Estimated by a model fitted to DFT

## silicon, P on the Si site beside Ag on the Si site
ML-estimated HSE06 results
stabilization energy of the pair in Ag_Si(-2) + P_Si(+1) → Ag_Si–P_Si(-1): 1.43 eV

## monoclinic HfO2, P_Hf substitutional defect as a nearest neighbour of an interstitial Cu atom
ML-estimated HSE06 results
reaction energy gain for P_Hf(-1) + Cu_i(-1) → P_Hf–Cu_i(-2): 2.1 eV

## low quartz (SiO2), I substituting for O paired with the Nb-on-Si substitution at nearest-neighbour distance
ML-predicted HSE06 results
charge-neutral pair binding energy: 2.43 eV

## monoclinic Ga2O3, one Ge atom in place of a host Ga atom with interstitial C as its nearest neighbour
surrogate HSE06 results
reaction energy gain for Ge_Ga(+1) + C_i(0) + 2 e⁻ → Ge_Ga–C_i(-1): 0.18 eV

## 2H-MoS2 in P63/mmc, Y substituting for Mo next to a Mn_i interstitial
ML-predicted HSE06 results
binding energy for Y_Mo(-2) + Mn_i(+2) → Y_Mo–Mn_i(0): 1.99 eV

## HfZrO4 in Pc, Si at a site normally held by Hf and one O atom in place of a host Zr atom on neighbouring sites, an ordered alloy
ML-HSE06 results
binding energy (positive if they attract) (O_Zr(+2) + Si_Hf(0) → O_Zr–Si_Hf(+2)): 1.3 eV

## HfSiO4 in I41/amd, one Mg atom in place of a host Si atom next to Fe substituting for Si
estimated HSE06 results
fixed-charge binding energy for Fe_Si(+1) + Mg_Si(0) → Fe_Si–Mg_Si(+1): 0.79 eV

## germanium, nearest-neighbor pair of interstitial Ge and a F interstitial
estimated HSE06 results
complex binding energy for total charge -1: 0.52 eV

## c-BAs, complex of the B monovacancy and Hf at a site normally held by B at nearest-neighbour separation
estimated HSE06 results
association energy for Hf_B(+1) + v_B(-3) → Hf_B–v_B(-2): 2.03 eV

## wurtzite AlN, Ca on Al's site next to Na on Al's site
estimated HSE06 results
fixed-charge binding energy (q = +1): 0.75 eV

## 4H-SiC in P63mc, Be on C's site next to P on C's site
ML-predicted HSE06 results
binding energy of the complex formed via Be_C(-1) + P_C(+1) → Be_C–P_C(0): 0.69 eV

## cuprite Cu2O, substitutional niobium on the copper sublattice paired with a potassium interstitial
ML-HSE06 results
reaction energy gain for Nb_Cu(+2) + K_i(+1) → Nb_Cu–K_i(+3): -0.98 eV